Calculated results with some random noise added

HfO2 (space group Pca21), first-neighbour pair formed by one Sc atom in place of a host Hf atom and Ti occupying one Hf site; approximate HSE06 (remark: the host may rearrange around Sc_Hf–Ti_Hf(+2); the host may rearrange around Sc_Hf(+1); the host may rearrange around Ti_Hf(+2)); binding energy for E_F pinned at the host's own trapped hole's level: -0.19 eV